All results below come from a machine-learned surrogate that estimates what the named method would give; none is a calculation or measurement. Some random noise has been added.

At the surrogate r2SCAN level, the solute segregation energy (energy with the dopant at its preferred interface site less that with it in the semiconductor) for substitutional Mg on the Si site placed at the Lu (hcp)-on-Si(110) interface (remark: an idealized interface) is -2.2 eV.
The surrogate r2SCAN functional places the minimum segregation energy (interface minus semiconductor interior, at the most favourable site) for an interstitial H atom at the interface of VP4 on SiGe(001) (remark: an idealized interface) at -0.9 eV.
With exchange and correlation described by surrogate r2SCAN, the segregation energy for interstitial O in the interfacial region of Au2Ga/Ge(001) (remark: an idealized interface) is -0.6 eV.
Method: surrogate r2SCAN; property: segregation energy per dopant atom; structure: a single Sc interstitial at the interface of TaCr2 (relaxed from COD 1527318) on Si(111) (remark: an idealized interface); value: -1.9 eV.
For the segregation energy (energy change on moving the dopant from inside the semiconductor to its most stable interface site) for the Al_Si substitutional defect at the interface that Si(110) forms with GdSi (remark: an idealized interface), the surrogate r2SCAN value is -1.07 eV.
At the surrogate r2SCAN level, the best-site segregation energy (interface minus semiconductor interior) for one Bi atom in place of a host Ge atom at the Yb3Si5/Ge(001) interface (remark: an idealized interface) is about -1.18 eV.
Surrogate r2SCAN segregation energy (final minus initial energy as the dopant leaves the semiconductor interior for the best interface site) for one Hf atom in an interstitial position at the junction of In and Si(110) (remark: an idealized interface): -1.92 eV.
In the surrogate r2SCAN description of a single Na interstitial at the interface of SiGe(110) with an overlayer of Mo (remark: an idealized interface), the segregation energy (energy change on moving the dopant from inside the semiconductor to its most stable interface site) is -1.48 eV.
We consider the amorphous HfSiO4/Si(001) heterointerface hosting one Nb atom in an interstitial position (remark: an idealized interface; a learned potential made the glass), for which the surrogate r2SCAN bulk-to-interface transfer energy (dopant energy at the best interface site minus that in the semiconductor) is 1.1 eV.
Density functional theory with surrogate r2SCAN puts the segregation energy (best interface site versus semiconductor bulk, negative values favour pile-up) for the NbGe2 (CrSi2 type)/Ge(110) interface with an interstitial Co atom (remark: an idealized interface) at -2.01 eV.
For the IrGa/Si(110) heterointerface hosting an extra Al atom between lattice sites (remark: an idealized interface), surrogate r2SCAN gives the minimum segregation energy (interface minus semiconductor interior, at the most favourable site) as -3.6 eV.
The surrogate r2SCAN prediction for the bulk-to-interface segregation energy of the In-on-Si substitution at the boundary between SiGe(110) and a film of Cr (bcc) (remark: an idealized interface) is -0.8 eV.
Here the interface segregation energy for Pd at an interstitial site at the plane of contact between Pd and Si(110) (remark: an idealized interface) is given by surrogate r2SCAN as -2.1 eV.
Property: interfacial segregation energy; system: the O interstitial at the buried interface of TiGe2-covered SiGe(001) (remark: an idealized interface); surrogate r2SCAN value: about -2.28 eV.
Question: For an extra Ta atom between lattice sites at the buried interface of Ta3Au-covered Si(110) (remark: an idealized interface), what is the best-site segregation energy (interface minus semiconductor interior) in surrogate r2SCAN? Answer: -3.52 eV.
Surrogate r2SCAN predicts the interfacial dopant segregation energy for the O_i defect at the interface of amorphous ZrO1.71N0.19 on SiGe3(001) (remark: an idealized interface; a learned potential made the glass) to be -1.00 eV.
Applied to the Hf_i defect at the LaCu2 (relaxed from COD 1524225)/Ge(110) interface (remark: an idealized interface), surrogate r2SCAN gives the best-site segregation energy as -3.0 eV.
Here the segregation energy (best interface site versus semiconductor bulk, negative values favour pile-up) for an interstitial Cu atom at an interface site in the V3Ge/SiGe(110) stack (remark: an idealized interface) is given by surrogate r2SCAN as -1.6 eV.
